Crystal & Space group & Method & Result \\
\hline
Ca2IrGe10 & Pbam & ML-r²SCAN & lowest plasmon 16.0 eV \\
Ca$_2$ZnGa$_3$Ni$_3$Pt & Cm, #8 & ML-r²SCAN & reflectance (650 nm) 63.9 % \\
EuSc3B4O12 & Pcca & ML-r2SCAN shifted to the HSE06 gap & birefringence at long wavelengths 0.077 \\
KPbSb4 & Pnma & ML-r²SCAN & density 5.81 g/cm³ \\
C$_{12}$H$_{32}$Br$_2$VN$_{10}$ & P$\bar{1}$, #2 & ML-r2SCAN+rVV10 & largest spin moment within a sphere 0.87 μB \\
Sc$_3$IrRh$_2$ & P4/mmm, #123 & ML-r²SCAN & mean interband ε2 from 800 to 2500 nm 49.3 \\
Gd$_2$Co$_6$MoO$_{15}$ & P3$_1$21, #152 & ML-HSE06 & electronic polarisability 38.9 Å³ per formula unit \\
Y10H10N4O2S2 & P-1 & ML-r2SCAN+rVV10 shifted to the HSE06 gap & efficiency of an ideal solar cell 0.5 μm thick by direct absorption 1.7 % \\